Predictions of a model fitted to DFT for known or invented materials.

hexagonal CaTe (P6₃/mcm, hexagonal), at 300 K by ML-r²SCAN => lattice thermal conductivity κ_l in the absence of isotopic disorder 5.5 W/(m K)
Ho2Cr2InSe4S4 (F-43m) by ML-r²SCAN (remark: 4f levels left out) => predicted band gap 0.00 eV
crystalline HfZr/a-SiO₂ by ML-r²SCAN (remark: a learned potential made the glass) => unrelaxed work of adhesion 3.35 J/m²
monoclinic HgZnTeSe (Cm, monoclinic), Hg vacancy, in the growth that favours it most by ML-r2SCAN+rVV10 with HSE06 band edges (remark: further charges may be stable) => defect formation enthalpy with the Fermi energy at midgap 0.96 eV
amorphous Nb-Ta-Zr-Y-O (cation ratio Nb:Ta:Zr:Y = 47:25:19:9) by ML-r2SCAN+rVV10 (remark: a learned potential made the glass) => density ρ 5.51 g/cc
rhombohedral CdI (R3m, rhombohedral) by ML-r2SCAN+rVV10 => modulus of rigidity 6.7 GPa
orthorhombic ZnLa₂Ge₃ (Fmmm, orthorhombic) by ML-r²SCAN => formation enthalpy -0.78 eV atom⁻¹
In₀.₈₁₂₅Al₀.₁₂₅Ga₀.₀₆₂₅As/InAs₁₋ₓPₓ (x = 0.4375) on a (001) InP substrate by ML-HSE06 with spin–orbit coupling (remark: this method failed a lab check) => ΔE_v (first layer relative to the second layer) 0.12 eV
β-(AlₓGa₁₋ₓ)₂O₃ (x = 0.25)/β-Al₁.₂₅In₀.₂₅Ga₀.₅O₃ on a (010) β-Al₀.₇₅Ga₁.₂₅O₃ substrate by an ML model of a dielectric-dependent hybrid with spin–orbit coupling (remark: this method failed a lab check) => ΔE_v (first layer relative to the second layer) 0.21 eV
bcc W, Al in dilute solid solution by ML-r²SCAN => solution energy E_sol (elemental solute reference) 0.02 eV
InAs/In₀.₆₂₅Al₀.₃₇₅As₀.₈₁₂₅Sb₀.₁₈₇₅ on a (001) InAs substrate by ML-HSE06 with spin–orbit coupling (remark: this method failed a lab check) => ΔE_c (second layer relative to the first layer) 0.49 eV
amorphous (Si₀.₈₃Ti₀.₁₇)O₂ by ML-r²SCAN (remark: a learned potential made the glass) => formation energy -2.94 eV atom⁻¹
cubic ordered LaAs₀.₅P₀.₅ (Fm3̄m, cubic) by ML-r2SCAN+rVV10 => m_h* 0.35 mₑ
(0001)-oriented rhombohedral Bi₂InCdGd surface (R3̄m, rhombohedral) by ML-r²SCAN => surface formation energy 0.30 J/m²
MgMo2O4 (Cm) by ML-r2SCAN+U => B_0 152 GPa
(110)-oriented monoclinic HgIn₄TiO₉ surface (Cc, monoclinic) by ML-r2SCAN+U => ionisation energy 6.39 eV
amorphous tin-germanium-selenium (4 at.% Sn, 24 at.% Ge and 72 at.% Se) by ML-r²SCAN (remark: a learned potential made the glass) => DC dielectric constant 8.5
amorphous iron-cobalt-silicon-boron (47 at.% Fe, 16 at.% Co, 19 at.% Si and 18 at.% B) by ML-r²SCAN (remark: a learned potential made the glass) => formation energy -0.08 eV atom⁻¹
InAs₁₋ₓPₓ (x = 0.75)/InₓGa₁₋ₓSb (x = 0.5625) on a (110) GaSb substrate by ML-HSE06 with spin–orbit coupling (remark: this method failed a lab check) => ΔE_v (first layer relative to the second layer) -1.00 eV
(110)-oriented orthorhombic Cr₄LuRbS₈ surface (Pmn2₁, orthorhombic) by ML-r²SCAN => ionisation energy 4.53 eV
rhombohedral SrCN₂(011̄2) on a tetragonal SrTiN₂(001) substrate by ML-r2SCAN+rVV10 with HSE06 band edges => ΔE_v (film relative to the substrate) -1.77 eV
hexagonal ZnMg₃Ga₂Ca₅ (P6̄m2, hexagonal) by ML-r²SCAN => B_0 34.3 GPa
CaTi5O11 (P21/c) by ML-r²SCAN => m_h* 5.3 mₑ
(101̄)-oriented monoclinic C₁₇H₁₄N₄S surface (P2₁, monoclinic), from the bulk band edges by ML-r2SCAN+rVV10 => ionisation energy 5.18 eV
TiAl(101) coating on ZnWO₄(010) by ML-r2SCAN+rVV10 with HSE06 band edges => n-type Schottky barrier 0.35 eV
(001)-oriented monoclinic W₂Cd₂CrLu₃S₁₂ surface (C2/c, monoclinic) by ML-r²SCAN => ionisation energy 4.88 eV
tetragonal ZnP₂(001) on a rhombohedral Al₂O₃(011̄2) substrate by ML-r2SCAN+rVV10 with HSE06 band edges => ΔE_v (film relative to the substrate) 3.21 eV
K2MoO3(SeO3) (P21/c) by ML-r²SCAN (remark: without LO-TO splitting) => maximum zone-center phonon frequency (no LO-TO splitting) 950 cm^-1
amorphous Al82Si18 oxynitride with 32% N by ML-r²SCAN (remark: a learned potential made the glass) => DC dielectric constant 8.8
monolayer WS2 on Sc(0001) by ML-r2SCAN+rVV10 with HSE06 band edges (remark: this method failed a lab check) => n-type Schottky barrier 0.62 eV
Na2NiTiO4 (C2/c) by ML-r2SCAN+U => electron band mass 3.1 mₑ
tetragonal Sr₅La₅BiP₉Ir₂ (I4/mcm, tetragonal) by ML-r²SCAN => B_0 65 GPa